Machine-learning estimates, not calculations

estimated r2SCAN+rVV10 predicts that a PtSi(011) (Pnma)/MgPd(100) (Pm3̄m) stack has an ideal work of separation of 3.08 J/m2.

estimated r2SCAN+rVV10 predicts that a RbNdS₂(0001) (R3̄m)/CuSbS₂(001) (Pnma) stack has an ideal work of separation of 0.32 J/m2.

estimated r2SCAN+rVV10 gives Cmcm YGe3(010) on Pm-3m TiRe(100) an ideal work of separation of 4.52 J/m2.

estimated r2SCAN+rVV10 predicts that an Y₂C₃(100) (I4̄3d)/SrCN₂(011̄2) (R3̄m) stack (remark: this method failed a lab check: work of separation) has an ideal work of separation of 0.95 J/m2.

estimated r2SCAN+rVV10 predicts that a Zr₃AlN(001) (Cmcm)/Rh(100) (Fm3̄m) stack has an ideal work of separation of 5.13 J/m2.

estimated r2SCAN+rVV10 gives a Hf(0001) (P6₃/mmc)/BiTaO₄(010) (Pnna) stack (remark: this method failed a lab check: work of separation) an ideal work of separation of 2.28 J/m2.

estimated r2SCAN+rVV10 gives a NbIr(101) (P4/mmm)/HfO₂(111) (Fm3̄m) stack (remark: this method failed a lab check: work of separation) an ideal work of separation of 1.62 J/m2.

estimated r2SCAN+rVV10 gives a C(0001) (P6₃/mmc)/Na(100) (Im3̄m) stack an ideal work of separation of 0.48 J/m2.